Estimated by a model fitted to DFT

We ran estimated HSE06 on silver substituting for magnesium paired with interstitial iron in B1 MgO (remark: shallow levels aren't counted) and found that its transition level above valence band (0/-1) is 5.3 eV.